MgAl2Te4 homobilayer by ML-r2SCAN+rVV10 (remark: this method failed a lab check) => interlayer separation energy 0.23 J/m^2
KBr2 (#12) by ML-r2SCAN+rVV10 => electron effective mass m* 1.2 mₑ
LiIn2PTe2 (I-4m2), (001) surface by ML-r2SCAN+rVV10 => ionisation energy 4.3 eV
CaNi27Si26 (Pm-3m) by ML-r2SCAN => predicted band-gap energy 0.0 eV
Si0.68Ge0.32O0.8N0.8 glass by ML-r2SCAN with HSE06's shift (remark: a learned potential made the glass; this method failed a lab check) => predicted Tauc optical gap 4.2 eV
ReO3(110) covered by Pt(001) by ML-r2SCAN+rVV10 (remark: this method failed a lab check) => work of separation (WoS) 0.7 J/m^2
AlRu6Si5 (#71), (123) slab by ML-RPBE => RPBE adsorption energy of C 2.8 eV
Pb2Ge3O8 (#12) by ML-HSE06+D3 => predicted band-gap energy 3.4 eV